# Neural-network predictions for possibly hypothetical materials (not first-principles results)

an ML model of a dielectric-dependent hybrid with spin–orbit coupling gives the SrZrO3–K0.5Na0.5Ta0.5Nb0.5O3 heterointerface on a (001) CaHfO3 substrate (remark: this method failed a lab check) a barrier height for electrons going from SrZrO3 to K0.5Na0.5Ta0.5Nb0.5O3 of -2.12 eV. an ML model of a dielectric-dependent hybrid with spin–orbit coupling gives the LaInO3–K0.5Ag0.5Nb0.5Sb0.5O3 heterointerface on a (001) KSbO3 substrate (remark: this method failed a lab check) a barrier height for electrons going from LaInO3 to K0.5Ag0.5Nb0.5Sb0.5O3 of -0.98 eV. an ML model of a dielectric-dependent hybrid with spin–orbit coupling predicts that Y0.5Bi0.5Al0.5Lu0.5O3/Ba0.5Pb0.5Hf0.75Ti0.25O3 on BiAl0.25Sc0.75O3(001) (remark: this method failed a lab check) has a barrier height for electrons going from Y0.5Bi0.5Al0.5Lu0.5O3 to Ba0.5Pb0.5Hf0.75Ti0.25O3 of -0.95 eV. an ML model of a dielectric-dependent hybrid with spin–orbit coupling predicts that the NaNbO3–KSbO3 heterointerface on a (001) SrTiO3 substrate (remark: this method failed a lab check) has a barrier height for electrons going from NaNbO3 to KSbO3 of -2.27 eV. an ML model of a dielectric-dependent hybrid with spin–orbit coupling predicts that the LaAl0.25Sc0.75O3–YInO3 heterointerface on a (001) KTaO3 substrate (remark: this method failed a lab check) has a barrier height for electrons going from LaAl0.25Sc0.75O3 to YInO3 of -1.38 eV. an ML model of a dielectric-dependent hybrid with spin–orbit coupling gives β-Al0.75In0.5Ga0.75O3/β-In0.25Ga1.75O3 on β-Al1.25In0.25Ga0.5O3(−201) (remark: this method failed a lab check) a barrier height for electrons going from β-Al0.75In0.5Ga0.75O3 to β-In0.25Ga1.75O3 of -0.22 eV. an ML model of a dielectric-dependent hybrid with spin–orbit coupling gives AgTa0.25Nb0.75O3/SrHfO3 on NaTaO3(001) (remark: this method failed a lab check) a barrier height for electrons going from AgTa0.25Nb0.75O3 to SrHfO3 of 2.82 eV. an ML model of a dielectric-dependent hybrid with spin–orbit coupling gives the NaTa0.5Sb0.5O3–NaSbO3 heterointerface on a (001) LaAl0.5Ga0.5O3 substrate (remark: this method failed a lab check) a barrier height for electrons going from NaTa0.5Sb0.5O3 to NaSbO3 of -2.00 eV. an ML model of a dielectric-dependent hybrid with spin–orbit coupling predicts that the β-(In0.25Ga0.75)2O3–β-Al1.25In0.5Ga0.25O3 heterointerface on a (001) β-Ga2O3 substrate (remark: this method failed a lab check) has a barrier height for electrons going from β-In0.5Ga1.5O3 to β-Al1.25In0.5Ga0.25O3 of 0.77 eV. an ML model of a dielectric-dependent hybrid with spin–orbit coupling gives the β-(Al0.75Ga0.25)2O3–β-(In0.125Ga0.875)2O3 heterointerface on a (001) β-Ga2O3 substrate (remark: this method failed a lab check) a barrier height for electrons going from β-Al1.5Ga0.5O3 to β-In0.25Ga1.75O3 of -1.43 eV. an ML model of a dielectric-dependent hybrid with spin–orbit coupling predicts that β-AlGaO3/β-AlIn0.25Ga0.75O3 on β-Al1.5Ga0.5O3(001) (remark: this method failed a lab check) has a barrier height for electrons going from β-AlGaO3 to β-AlIn0.25Ga0.75O3 of -0.50 eV. an ML model of a dielectric-dependent hybrid with spin–orbit coupling gives the KNbO3–PbTiO3 heterointerface on a (001) KTaO3 substrate (remark: this method failed a lab check) a barrier height for electrons going from KNbO3 to PbTiO3 of 0.47 eV.